Estimated by a model fitted to DFT

| Crystal | Theory | Remark | Work of separation [J/m²] |
|---|---|---|---|
| Ruddlesden-Popper Ba₂ZrS₄(001)/orthorhombic distrontium silicide (100) junction | surrogate r2SCAN+rVV10 | - | 0.95 |
| Fm-3m Ca(110) on P63/mmc K3Bi(10-10) | surrogate r2SCAN+rVV10 | this method failed a lab check: work of separation | 0.57 |
| Fm-3m LaTe(100) on F-43m SiC(100) | surrogate r2SCAN+rVV10 | this method failed a lab check: work of separation | 3.58 |
| cubic yttrium dodecaboride (111)/CsCl-type thorium monotelluride (111) junction | surrogate r2SCAN+rVV10 | - | 4.03 |